To the reader: each result here is what a machine-learned model estimates the named functional would give, not a calculation or measurement. Some random noise has been added.

ML-r2SCAN+rVV10 | Ta(110) on M′-fergusonite-type YTaO4(010) with Mn at a dose of 9.3e14 cm^-2 trapped beneath the film (remark: this method failed a lab check: a work of adhesion's change between two substrates) | film-substrate work of separation (including relaxation, with the impurity remaining on the surface where it is more stable) | about 1.5 J/m²
The ML-HSE06 number for the pair binding energy (neutral charge states, negative if unbound) of a complex of an extra Zn atom between lattice sites and substitutional Si on the Ge site at nearest-neighbour separation in GeO2 (P3121) is about 1.0 eV.
Result for La(111) on anti-rutile-type Ti2N(101) with an amount of Zr equivalent to 0.89 ML where the two meet (remark: this method has passed no lab check, and failed one on pairs that react), ML-r2SCAN+rVV10 level, separation energy per unit area (after relaxation, impurity kept on the side that minimizes the energy): 2.6 J/m².
ML-HSE06 binding energy (separated minus paired, all defects neutral) for a single Bi atom replacing Zn directly beside one P atom in place of a host Te atom in ZnTe: 1.9 eV.
Note on the first-neighbour pair formed by the Ga_Si substitutional defect and an interstitial C atom in SiGe, ordered as zinc blende (the real alloy is random): defect-pair binding energy (all species neutral, positive for attraction) with ML-HSE06 is 0.9 eV.
This section concerns an overlayer of Cu(111) on ZrO2-ended BaZrO3(001) (cubic perovskite structure) with a sheet density of 1.9e14 B atoms per cm² at the buried interface (remark: this method failed a lab check: a work of adhesion's change between two substrates), whose relaxed work of separation (impurity left on the energetically preferred surface) in ML-r2SCAN+rVV10 is 1.9 J/m².
